Pt$_3$Sn (111)/1L Bi$_2$Te$_3$ contact
functional: ML-r2SCAN+rVV10
unrelaxed work of separation: 1.13 J/m²